compound, symmetry, case, theory, remark, result
Tm₄S₃, R3̄m, "single Tm ↔ S site swap, charge: 0", ML-DFT (r2SCAN), -, defect formation energy E_form of a closely spaced antisite pair 6.54 eV
AlY, Cmcm, -, ML-DFT (r2SCAN), -, estimated electronic band gap 0.00 eV
SrRuO3(O2), C2/m, -, ML-DFT (r2SCAN), -, mh* 5.1 m₀
orthorhombic cobalt monophosphide(001) surface, -, -, ML-DFT (r2SCAN), -, work function 5.18 eV
SnN₂H₄F₂, C2/m, at 300 kelvin, ML-r²SCAN+rVV10, -, lattice thermal conductivity without isotope scattering 7.0 W/(m K)
Ti₃Na₆K₄O₁₁, Cmcm, -, ML-DFT (r2SCAN), without LO-TO splitting, highest optical phonon frequency at Γ 829 cm^-1
a-Se₆₅Y₃₅, -, -, ML-r²SCAN+rVV10, a learned potential made the glass, per-atom formation energy -1.70 eV atom⁻¹
a-ZrO₂-La₂O₃-Y₂O₃ (molar ratio 81.7:11.8:6.5), -, -, ML-r²SCAN+rVV10, a learned potential made the glass, gravimetric density 5.63 g/cm^3
cubic SnTe (110)/cubic Li₂S (111) junction, -, -, ML-r²SCAN+rVV10 with HSE06 band edges, -, barrier height for holes going from the film to the substrate 1.39 eV
fluorite ThO₂ (111)/cubic Th₃P₄ (100) junction, -, -, ML-r²SCAN+rVV10 with HSE06 band edges, -, barrier height for holes going from the film to the substrate -3.41 eV
Ag₃AcKTe₅S₃, P2₁3, -, ML-r²SCAN+rVV10, -, G 11.7 GPa
"Ga₀.₄₃₇₅In₀.₅₆₂₅As–In₀.₅Al₀.₃₇₅Ga₀.₁₂₅P heterointerface, (001) orientation, at the in-plane lattice constant of In₀.₃₇₅Al₀.₆₂₅As", -, -, ML-HSE06 + SOC, this method failed a lab check, barrier height for holes going from the first layer to the second layer 0.59 eV